Estimates, from a fitted model

# ML-estimated atomic volume [Å³]; ML-estimated Debye temperature [kelvin]
Sr3ZnSnO6: 14.0 400
TaSiO3: 12.0 472
TaSbPd2: 16.6 186
Ca4Fe8Si7: 15.8 437
Mn4V7Ge8: 13.9 457
Ca2YRuO6: 12.7 503
Sr3Sn2Zn2P7In: 24 303
H4CNRb6: 26 154
Ba4CeGe3SbSe13: 30 193
CrScTe3: 26 218
Sm2P3H3O10: 12.6 370
TmSc2In2H15: 9.6 397
CsReS4: 29 136
Cs9Ag4O3: 37 105
Na2Zr2O5 [Pnna, orthorhombic]: 13.4 499
RbNiSb: 30 167
NaBaYSi2S7: 24 269
NaZr2As2.2P0.8O12: 14.8 456
Ta2CoGa2: 15.0 356
Rb3CoI5: 43 110
CeTl5Ni2Br10.8I1.2O24: 19.2 173
Sn0.97Pt0.03O2: 11.8 544
EuMg: 34 188
ZrH14C2O8F6: 10.0 284
K4TiO4: 19.2 303
AsFTa2: 15.6 281
NdAl2Zn2 [I4/mmm, tetragonal]: 19.3 378
RbAlBaS3: 29 210
Y2Pt2Pb [P4/mbm, tetragonal]: 22 205
AsH7Bi4W2O2: 15.6 167
KBiC4NF9: 14.6 187
Fe2Se2Be2O11: 12.0 451